Estimated by a model fitted to DFT

At the ML-estimated HSE06 level, Sr on Hf's site next to W on Hf's site in HfO2 (Pca21) shows a binding energy for Sr_Hf[2-] + W_Hf[2+] -> (Sr_Hf-W_Hf)[0] (energy released on pairing) of 1.06 eV.